Machine-learning estimates, not calculations

PtSe2 (0001)/WP2 (021) was studied in estimated r2SCAN+rVV10, where its work of separation (WoS) equals 0.4 J/m².